Estimated by a model fitted to DFT

compound, space group, system, theory, result
bixbyite Y2O3, -, N_int carrying total charge -1, ML-predicted HSE06, diffusion barrier 1.56 eV
TiSi2, Fddd, "diffusing O interstitials, C54", estimated r2SCAN, migration barrier 1.02 eV
GaP, F-43m, "+2 state of vacancy-assisted Se on P sites (with V_P), zinc-blende", surrogate r2SCAN, long-range migration barrier 2.75 eV
ZrO2, -, "Al_i in charge state +1, tetragonal", ML-predicted HSE06, migration barrier 1.78 eV
TiO2, I41/amd, "Mn(Ti) diffusing via V(Ti) with charge -1, anatase", estimated r2SCAN, hopping barrier for long-range diffusion 2.49 eV
SiC, -, "Cr_int, q = +2, 4H", ML-predicted HSE06, migration energy 3.25 eV
zinc-blende ZnTe, -, Mo(i) [+1], surrogate HSE06, migration enthalpy 0.68 eV
NiSi2, -, "Ge_Ni-V_Ni pair, fluorite-type", estimated r2SCAN, migration energy 3.2 eV
LaAlO3, -, "+1 state of Br in interstitial configuration, rhombohedral", ML-predicted r2SCAN, rate-limiting migration barrier 1.36 eV
WSe2, P63/mmc, "migration of interstitial germanium, bulk 2H, charge 0", ML-HSE06, long-range migration barrier 1 eV
α-Al2O3, -, Se on O moving with a neighbouring V_O in the 0 charge state, surrogate r2SCAN, rate-limiting migration barrier 4.93 eV
monoclinic HfO2, -, Mg on interstitial sites carrying total charge 0, ML-HSE06, hopping barrier for long-range diffusion 2.24 eV